# Estimates from a network trained on simulations for known or invented materials (not simulated directly)

## BeN₂O₆ [No. 2]
ML-r2SCAN shifted to the HSE06 gap results
Abbe number: 37

## AgZn2GaSe2S2 [Cm]
ML-r2SCAN + SOC results
valence spin splitting: 0.6 meV

## SrSc5Ga [C2221]
ML-r2SCAN results
reflectance (650 nm): 54 %

## TiGa18Ru3C4 [P1]
ML-r2SCAN results
mean sound speed: 3.5 km/s

## Mn2NiPd5 [I4/mmm]
ML-r2SCAN results
bulk over shear modulus: 2.6

## Cu₃Hf [No. 225]
ML-r2SCAN results
elastic constant (C11): 176 GPa

## La₁₂O₂₇Ra₃Rb₄Te₂ [No. 1], 300 K
ML-r2SCAN results
median free path (heat carriers): 21 nm

## Zr2NbAl2VO12 [P-1]
ML-r2SCAN+U shifted to the HSE06 gap results
direct absorption at 589 nm: 0 per μm